Machine-learning estimates, not calculations

At the surrogate r2SCAN+rVV10 level, Fm3̄m Cs₂PbCl₆(110) on Fd3̄m Lu₂Ti₂O₇(110) shows a work of separation of 0.5 J/m^2.